According to ML-HSE06, the point defect Ba_{Cs} in orthorhombic CsBeB3O6 in Pna2_1, No. 33 (remark: further charges may be stable) has a trap level Et − Ev (0/+) of 6.12 eV.
According to ML-r²SCAN, tetragonal RbYTe4 in P4/nbm, No. 125 has an estimated bandgap energy of 0.45 eV.
At the ML-PBEsol+U level, tetragonal Ca3CdO4 in P4/mmm, No. 123 (remark: without LO-TO splitting) shows a highest Γ-point phonon frequency of 463 1/cm.
According to ML-r²SCAN, LaTiTe3 in C2/m has a bulk resistivity at room temperature of 170 micro-ohm cm.